ML estimates:

Within ML-r2SCAN with HSE06 band edges, interstitial H in In3AlO6 in R-3 (in the growth that favours it most) (remark: further charges may be stable) is found to have a defect formation enthalpy with the Fermi energy at midgap of 0.08 eV.
A Ga_Al center in orthorhombic gallium aluminum nitride (Ga2AlN3) in Imm2, orthorhombic (at the defect's most favorable μ limit) was studied in ML-r2SCAN with HSE06 band edges (remark: further charges may be stable), where its defect formation enthalpy with the Fermi energy at midgap equals -0.01 eV.
Within ML-r2SCAN with HSE06 band edges, Sm on In's site in InAlS2 in I4/mcm (in the growth that favours it most) (remark: further charges may be stable) is found to have a defect formation enthalpy with the Fermi energy at midgap of 1.63 eV.
Within ML-r2SCAN with HSE06 band edges, a Li_Mg center in tetragonal ordered Mg0.25Cd0.75Se in I-42m, tetragonal (at the defect's most favorable μ limit) (remark: further charges may be stable) is found to have a defect formation enthalpy with the Fermi energy at midgap of 0.34 eV.
Within an ML model of the study of a defect (r2SCAN+rVV10, against HSE06's band edges, with one trapped carrier's self-interaction removed), a Tl_Zn center in tetragonal ordered Cd0.75Zn0.25Te in I-42m, tetragonal (remark: further charges may be stable) is found to have an E_f(defect) at E_F = (E_V + E_C)/2 for the most favorable chemical potentials of 0.56 eV.
Within ML-r2SCAN with HSE06 band edges, a Vac_O center in tetragonal Ba2MgGe2O7 in P-421m, tetragonal (at the defect's most favorable μ limit) (remark: further charges may be stable) is found to have a defect formation enthalpy with the Fermi energy at midgap of 0.63 eV.
Interstitial Ge in Y2Ge4O11 in C2/c (in the growth that favours it most) was studied in ML-r2SCAN with HSE06 band edges (remark: further charges may be stable), where its defect formation enthalpy with the Fermi energy at midgap equals 1.41 eV.
A Mn_Mg center in cubic ordered MgTe0.875Se0.125 in F-43m, cubic (at the defect's most favorable μ limit) was studied in ML-r2SCAN+rVV10 with HSE06 band edges (remark: further charges may be stable), where its defect formation enthalpy with the Fermi energy at midgap equals 0.03 eV.
Within an ML model of the study of a defect (r2SCAN+rVV10, against HSE06's band edges), a H_i center in monoclinic Cu2In2Te3S in C2, monoclinic (remark: further charges may be stable) is found to have an E_f(defect) at E_F = (E_V + E_C)/2 for the most favorable chemical potentials of 1.71 eV.
Within ML-r2SCAN+rVV10 with HSE06 band edges, a Li_Mg center in tetragonal ordered Mg0.5Zn0.5Te in I-42d, tetragonal (at the defect's most favorable μ limit) (remark: further charges may be stable) is found to have a defect formation enthalpy with the Fermi energy at midgap of -0.08 eV.
F on As's site in GeSi2As3 in C2/m (in the growth that favours it most) was studied in ML-r2SCAN+rVV10 with HSE06 band edges (remark: further charges may be stable), where its defect formation enthalpy with the Fermi energy at midgap equals 1.92 eV.
A Br_Se center in rhombohedral CdIn4P4Se in R3m, rhombohedral (at the defect's most favorable μ limit) was studied in ML-r2SCAN+rVV10 with HSE06 band edges (remark: further charges may be stable), where its defect formation enthalpy with the Fermi energy at midgap equals -0.03 eV.
A Ni_i center in monoclinic Zn2Sn2SbP3 in C2, monoclinic was studied in an ML model of the study of a defect (r2SCAN+rVV10, against HSE06's band edges) (remark: further charges may be stable), where its E_f(defect) at E_F = (E_V + E_C)/2 for the most favorable chemical potentials equals 1.82 eV.
A F_Se center in monoclinic Cu2Al2TeSe3 in C2, monoclinic (at the defect's most favorable μ limit) was studied in ML-r2SCAN with HSE06 band edges (remark: further charges may be stable), where its defect formation enthalpy with the Fermi energy at midgap equals 2.24 eV.
A S_O center in monoclinic NaPbB5O9 in P21/c, monoclinic (at the defect's most favorable μ limit) was studied in ML-r2SCAN with HSE06 band edges (remark: further charges may be stable), where its defect formation enthalpy with the Fermi energy at midgap equals 1.16 eV.
A Ta_Ca center in Ca3Al2Si3O12 garnet (at the defect's most favorable μ limit) was studied in ML-r2SCAN with HSE06 band edges (remark: further charges may be stable), where its defect formation enthalpy with the Fermi energy at midgap equals 0.39 eV.
Within ML-r2SCAN with HSE06 band edges, an O_i center in monoclinic barium lanthanum beryllium oxide (BaLa2BeO5) in P21/c, monoclinic (at the defect's most favorable μ limit) (remark: further charges may be stable) is found to have a defect formation enthalpy with the Fermi energy at midgap of 0.78 eV.
A Sc_i center in orthorhombic scandium gadolinium oxide (ScGdO3) in Pnma, orthorhombic (at the defect's most favorable μ limit) was studied in ML-r2SCAN with HSE06 band edges (remark: further charges may be stable), where its defect formation enthalpy with the Fermi energy at midgap equals 1.43 eV.
Within ML-r2SCAN with HSE06 band edges, vanadium on the W site in orthorhombic yttrium tungstate (Y2W3O12) in Pbcn, orthorhombic (at the defect's most favorable μ limit) (remark: further charges may be stable) is found to have a defect formation enthalpy with the Fermi energy at midgap of 1.61 eV.
Within ML-r2SCAN with HSE06 band edges, an Al_Ti center in monoclinic bismuth titanate (Bi4Ti3O12) in Pc, monoclinic (at the defect's most favorable μ limit) (remark: further charges may be stable) is found to have a defect formation enthalpy with the Fermi energy at midgap of 0.04 eV.
Within ML-r2SCAN with HSE06 band edges, a Vac_Al center in triclinic sodium aluminum telluride (NaAlTe2) in P1, triclinic (at the defect's most favorable μ limit) (remark: further charges may be stable) is found to have a defect formation enthalpy with the Fermi energy at midgap of 1.21 eV.
An Al_Zn center in tetragonal zinc fluoride (ZnF2) in P42/mnm, tetragonal (at the defect's most favorable μ limit) was studied in ML-r2SCAN with HSE06 band edges (remark: further charges may be stable), where its defect formation enthalpy with the Fermi energy at midgap equals -1.31 eV.
Cd vacancy in CdAlAsSe in R3m (in the growth that favours it most) was studied in ML-r2SCAN+rVV10 with HSE06 band edges (remark: further charges may be stable), where its defect formation enthalpy with the Fermi energy at midgap equals 1.65 eV.
Within ML-r2SCAN+rVV10 with HSE06 band edges, Tb on Cd's site in Cd3TeS2 in Fdd2 (in the growth that favours it most) (remark: further charges may be stable) is found to have a defect formation enthalpy with the Fermi energy at midgap of 0.67 eV.
A Zn_Cd center in orthorhombic cadmium beryllium selenide (CdBe2Se3) in Fdd2, orthorhombic was studied in an ML model of the study of a defect (r2SCAN, against HSE06's band edges, with one trapped carrier's self-interaction removed) (remark: further charges may be stable), where its E_f(defect) at E_F = (E_V + E_C)/2 for the most favorable chemical potentials equals -0.05 eV.
An Ag_Ge center in orthorhombic germanium monoxide (GeO) in Pnma, orthorhombic was studied in an ML model of the study of a defect (r2SCAN+rVV10, against HSE06's band edges) (remark: further charges may be stable), where its E_f(defect) at E_F = (E_V + E_C)/2 for the most favorable chemical potentials equals 0.61 eV.
O vacancy in Ca5Zn2Cd5O12 in Amm2 (in the growth that favours it most) was studied in ML-r2SCAN with HSE06 band edges (remark: further charges may be stable), where its defect formation enthalpy with the Fermi energy at midgap equals 0.02 eV.
Within ML-r2SCAN with HSE06 band edges, an Er antisite on the Sn site in Er3AgSnS7 in P63 (at the defect's most favorable μ limit) (remark: further charges may be stable) is found to have a defect formation enthalpy with the Fermi energy at midgap of 1.34 eV.
A Vac_As center in triclinic Cd3Si3As4P9 in P-1, triclinic (at the defect's most favorable μ limit) was studied in ML-r2SCAN with HSE06 band edges (remark: further charges may be stable), where its defect formation enthalpy with the Fermi energy at midgap equals 1.66 eV.
Within ML-r2SCAN with HSE06 band edges, a Ca_Ba center in monoclinic barium calcium molybdenum oxide (Ba2CaMoO6) in P21/c, monoclinic (at the defect's most favorable μ limit) (remark: further charges may be stable) is found to have a defect formation enthalpy with the Fermi energy at midgap of 0.79 eV.
Sb on Ge's site in Mg2GeO4 in Pnma (in the growth that favours it most) was studied in ML-r2SCAN with HSE06 band edges (remark: further charges may be stable), where its defect formation enthalpy with the Fermi energy at midgap equals 1.13 eV.